Estimates, from a fitted model

For each compound: ML-estimated forbidden gap [eV]; ML-estimated thermal conductivity [W/(m K)]; ML-estimated dielectric constant
Ag0.32As0.1Sb1.9S3 = 1.47 0.81 56
Mn0.8Cd2.2TeO6 = 2.28 2.82 16
TeTl2S2.2O0.8 = 1.60 0.59 28
SiO1.8S0.2 (P41212) = 6.97 4.46 4.4
Cu3Bi2(SCl4)2 = 1.69 0.62 14
Al0.8Ga1.2O3 = 5.87 9.8 11
SrGeS3 = 3.04 1.20 10
Cs2Ag0.98Li0.02SbCl6 = 2.74 0.421 11
Ce8Ga3Se18Cl5 = 1.73 0.85 14
Cs9Ga13Se24 = 2.53 0.94 8
MgAgClF = 3.70 1.52 10
K2Ba2Se3 = 2.93 1.21 10
ErNi0.96Sb0.62Te0.38 = 0.15 2.45 19
C12N3.24Rb0.76I4O2S4 (P-1) = 1.93 1.61 5.4
KGeLaTe4 = 1.29 0.71 13
Mn3Fe2Si0.6Ge2.4O12 = 2.12 4.40 15
Ge0.05TeTl0.95 = 0.37 0.362 39
Mg0.8Mn0.2GeN2 = 3.24 11.5 10
CaBiBrO2 = 3.45 1.52 14
Ba2MnAs2O10 (P21/c) = 2.16 2.09 10
KAlSe2 (P21) = 3.56 1.40 8.0
Sr0.1Mg0.9PbF6 = 5.12 2.73 5.8
RbP0.95Sb0.05PbO4 = 4.15 1.05 17
Ca0.97Sr0.03O = 6.83 14.6 12
NiAl2S4 = 1.55 4.49 10
CsDyMgSe3 = 2.81 0.99 11
Ca5OS4 = 4.39 7.8 11
Li3Ti4Na4Ag9Se16 = 1.55 0.53 9
Sr1.9Mg0.1NiWS6 (I4/m) = 1.09 1.10 17
RbCs0.054Tl0.846Cl3 = 2.52 0.53 10
Ca3WS6 = 1.97 1.63 12
Te0.91Se0.09 = 0.45 1.20 42